GaMn$_2$SbO$_6$ (R3, #146), neutral O vacancy defect, O-rich
functional: ML-r2SCAN+U
formation enthalpy: 3.93 eV

GaN(000$\bar{1}$)/Au interface
functional: ML-r2SCAN with HSE06 band edges
remark: this method failed a lab check
barrier height Φ$_{Bn}$: 2.06 eV

glassy S$_{76}$La$_{15}$Ge$_9$
functional: ML-DFT (r2SCAN)
remark: a learned potential made the glass
ε(0): 11.4

Tl(0001) on Ta2Si(101) (CuAl2 structure)
functional: ML-r2SCAN+rVV10
remark: this method failed a lab check
interfacial work of separation: 1.86 J m⁻²

Pd$_9$Hf$_3$Fr$_2$As$_3$P$_4$ (Pm, #6)
functional: ML-r2SCAN+rVV10
modulus of rigidity: 38.1 GPa

LiMg2SiAsBr2Cl4 (I-4)
functional: ML-r2SCAN+rVV10
K$_0$: 17.9 GPa

Co3Sb4O6H6 (P1)
functional: ML-r2SCAN+U and HSE06
electronic part of the relative permittivity (ε$_{el}$): 4.88

RhSiAsP (P2$_1$, #4)
functional: ML-DFT (r2SCAN)
electron band mass: 0.69 m_0

Ta6Zn7 (R-3m), (11-20) surface
functional: ML-RPBE
E$_{ads}$ of CO (RPBE): -2.20 eV

quartz-type AlAsO$_4$(0001)/rhombohedral La$_2$GeI$_2$(0001) heterojunction
functional: ML-r2SCAN+rVV10 with HSE06 band edges
VBO (AlAsO$_4$ relative to La$_2$GeI$_2$): -4.05 eV

Zr$_3$CaCN$_3$ (Pm$\bar{3}$m, #221), (111)-oriented surface
functional: ML-RPBE
RPBE ΔE$_{ads}$(*H): -0.82 eV

AgHf$_4$P (P4/mcc, #124), (100)-oriented surface
functional: ML-DFT (r2SCAN)
workfunction: 3.88 eV